A neutral O vacancy in Ra4Bi2O in I4mm (O-rich) was studied in ML-r²SCAN, where its E_form equals 6.04 eV.

A neutral Ga vacancy in ZrCo2Ga5 in I4/mmm (Ga-rich) was studied in ML-r²SCAN, where its E_form equals 1.37 eV.

A neutral Cs vacancy in CsSnS3 in P-1 (Cs-rich) was studied in ML-r2SCAN+rVV10, where its E_form equals 4.42 eV.

A neutral O vacancy in Ba2O3 in Fdd2, no. 43 (O-rich) was studied in ML-r²SCAN, where its E_form equals 0.70 eV.

Within ML-r2SCAN+rVV10, a neutral S vacancy in Al5As3S3 in Pmc21, no. 26 (S-rich) is found to have an E_form of 3.50 eV.

Within ML-r²SCAN, a neutral O vacancy in Li2Ni6O7 in Fm-3m, no. 225 (O-rich) is found to have an E_form of 4.29 eV.

Within ML-r2SCAN+U, a neutral S vacancy in PtS2 in Pnma, no. 62 (S-rich) is found to have an E_form of 1.95 eV.

Within ML-r2SCAN+U, a neutral vanadium vacancy in KV(HMnO3)2 in Cmc21, no. 36 (V-rich) is found to have an E_form of 7.89 eV.

A neutral S vacancy in LiHf2ZrS6 in P-31m, no. 162 (S-rich) was studied in ML-r²SCAN, where its E_form equals 4.21 eV.

A neutral Mg vacancy in Sm4Mg3Co2 in P2/m (Mg-rich) was studied in ML-r²SCAN, where its E_form equals 1.04 eV.

A neutral Y vacancy in YHf3O3N3 in R-3, no. 148 (Y-rich) was studied in ML-r²SCAN, where its E_form equals 10.64 eV.

A neutral In vacancy in Au2ZrIn in Fm-3m, no. 225 (In-rich) was studied in ML-r²SCAN, where its E_form equals 0.83 eV.

Within ML-r²SCAN, a neutral Mn vacancy in Zr2MnC in P21, no. 4 (Mn-rich) is found to have an E_form of 1.71 eV.

A neutral Rh vacancy in NiPd11Rh4 in P-42m, no. 111 (Rh-rich) was studied in ML-r²SCAN, where its E_form equals 1.02 eV.

A neutral Te vacancy in SrLu2Te3 in P-3m1, no. 164 (Te-rich) was studied in ML-r2SCAN+rVV10, where its E_form equals 4.03 eV.

Within ML-r2SCAN+rVV10, a neutral Te vacancy in Nd2GeTe4 in C2/m, no. 12 (Te-rich) is found to have an E_form of 2.63 eV.

Within ML-r²SCAN, a neutral Ni vacancy in Ni2TiGa in Fm-3m (Ni-rich) is found to have an E_form of 0.68 eV.

A neutral Pt vacancy in Ti2PtAu in P4/mmm (Pt-rich) was studied in ML-r²SCAN, where its E_form equals 3.33 eV.

Within ML-r2SCAN+rVV10, a neutral Se vacancy in Tl2MgSnSe4 in I-42m, no. 121 (Se-rich) is found to have an E_form of 1.74 eV.

Within ML-r²SCAN, a neutral As vacancy in PuGa2As2 in P2/m, no. 10 (As-rich) is found to have an E_form of 2.56 eV.

A neutral Si vacancy in Cd3Si2O7 in P21/c, no. 14 (Si-rich) was studied in ML-r²SCAN, where its E_form equals 12.66 eV.

A neutral Sn vacancy in Mg2ScAlInCuSn2 in P4/mmm (Sn-rich) was studied in ML-r²SCAN, where its E_form equals 0.50 eV.

A neutral O vacancy in GdTaO4 in C2/c, no. 15 (O-rich) was studied in ML-r²SCAN, where its E_form equals 6.36 eV.

A neutral Fe vacancy in Sr12Zr6In11Fe in P2, no. 3 (Fe-rich) was studied in ML-r²SCAN, where its E_form equals 0.34 eV.

Within ML-r2SCANh, a neutral O vacancy in MgSb2O6 in P-31m, no. 162 (O-rich) is found to have an E_form of 3.95 eV.

A neutral N vacancy in Na3SrMnN3 in P-31m, no. 162 (N-rich) was studied in ML-r²SCAN, where its E_form equals 1.88 eV.

Within ML-r²SCAN, a neutral Ti vacancy in Ti4Nb3In in P4/mmm, no. 123 (Ti-rich) is found to have an E_form of 1.97 eV.

Within ML-r²SCAN, a neutral Cr vacancy in Al4Cr2O9 in P-3c1, no. 165 (Cr-rich) is found to have an E_form of 8.47 eV.

Within ML-HSE, a neutral O vacancy in In2ZrTeO6 in R3 (O-rich) is found to have an E_form of 3.37 eV.

A neutral Sb vacancy in Sm4GaSbS9 in Aea2, no. 41 (Sb-rich) was studied in ML-r2SCAN+rVV10, where its E_form equals 2.92 eV.

A neutral In vacancy in Hf5ZrIn6 in Cmmm, no. 65 (In-rich) was studied in ML-r²SCAN, where its E_form equals 2.19 eV.

Within ML-r²SCAN, a neutral Zn vacancy in ZnBiScTe4 in Imma (Zn-rich) is found to have an E_form of 1.73 eV.